Predictions of a model fitted to DFT for materials that may not exist.

## Rb₂LaAcTe₄ [P2/m]
ML-r2SCAN+rVV10 results
electron band mass: 0.6 m_e

## CsRbPdS2 [Imm2]
ML-r2SCAN+rVV10 results
electron band mass: 1.1 m_e

## CaScCF [P2₁]
ML-r²SCAN results
electron band mass: 0.6 m_e

## C₄H₅BrN₂S [Pca2₁]
ML-r2SCAN+rVV10 results
electron band mass: 5 m_e

## CuHPO₃·2H₂O [P2₁/c]
ML-r2SCAN+rVV10 results
electron band mass: 24 m_e

## Sr3(BO3)2 [R-3c]
ML-r²SCAN results
electron band mass: 0.5 m_e

## Hf₅Ni₃Pt₂S₁₇ [R32]
ML-r2SCAN+rVV10 results
electron band mass: 1.2 m_e

## AgMnCr₂O₈ [P-1]
ML-r2SCAN+U results
electron band mass: 5 m_e

## La₃InTe₆ [Cmc2₁]
ML-r2SCAN+rVV10 results
electron band mass: 0.7 m_e

## LaO₃ [Aea2]
ML-HSE06 with spin-orbit coupling where it matters, over all directions results
electron band mass: 1.8 m_e

## LaZn₃As₃ [Ama2]
ML-HSE06 with spin-orbit coupling where it matters, over all directions results
electron band mass: 0.4 m_e

## KTiMnO₇ [P2₁]
ML-r2SCAN+U results
electron band mass: 12 m_e

## K₃NaGd₃CrTe₁₆ [P-1]
ML-r2SCAN+rVV10 results
electron band mass: 1.1 m_e

## TiO₂(CO₂) [R-3m]
ML-r2SCAN+rVV10 results
electron band mass: 2.2 m_e

## Tl2PbBe2F8 [R-3m]
ML-r2SCAN+rVV10 results
electron band mass: 0.9 m_e

## Li₂CO₃ [P2₁/m]
ML-r²SCAN results
electron band mass: 1.6 m_e

## K₃Y₉ReO₁₇ [P-1]
ML-r²SCAN results
electron band mass: 18 m_e

## K₂GeS₂IF₁₁ [P2₁/m]
ML-r2SCAN+rVV10 results
electron band mass: 9 m_e

## GeAl₂Se₄ [P-42c]
ML-r2SCAN+rVV10 results
electron band mass: 0.6 m_e

## Ba₂TaO₃N [Immm]
ML-r²SCAN results
electron band mass: 0.4 m_e

## C₂₄H₁₂Br₂F₈N₆O₂ [P-1]
ML-r2SCAN+rVV10 results
electron band mass: 6 m_e

## GeSi₂S₆ [P4₂/mnm]
ML-r2SCAN+rVV10, without spin-orbit coupling, over all directions results
electron band mass: 0.5 m_e

## S10H6O4 [Fdd2]
ML-r2SCAN+rVV10 results
electron band mass: 3 m_e

## Al₂InSe₅O [C2]
ML-r2SCAN+rVV10 results
electron band mass: 1.2 m_e